Learned estimates of DFT results for materials that may not exist

Calculations on R-3m CaGaO2(11-20) on P42/mnm MgF2(101), fit 2 with ML-r²SCAN+rVV10 with HSE06 band edges yield a band offset VBM(CaGaO2) − VBM(MgF2) of 5.15 eV.